Estimates for ideal, clean interfaces

formula  theory  work of separation per unit area [J m-2]
BaCO3(101) on top of TiO2(112) [I4_1/amd]  surrogate r2SCAN+rVV10  0.6